Surrogate-model predictions

We ran estimated r2SCAN on Cr migration by the interstitial mechanism in WSe2 in P63/mmc (bulk 2H, charge +3) and found that its migration barrier is 1.37 eV.
We ran ML-predicted HSE06 on a complex of the Cr interstitial and substitutional Ga on the Si site at nearest-neighbour separation in 4H-SiC (remark: shallow levels aren't counted) and found that its +1/0 charge-state transition energy above the VBM is 1.6 eV.
We ran ML-estimated HSE06 on Fe in interstitial configuration, q = +1 in Si2N2O in Cmc21 (orthorhombic) and found that its migration barrier is 0.47 eV.
When Cd on B's site next to Hf on B's site in BN in F-43m is calculated with ML-predicted HSE06, the stabilization energy of the pair in Cd_B(0) + Hf_B(+1) → Cd_B–Hf_B(+1) is 0.51 eV.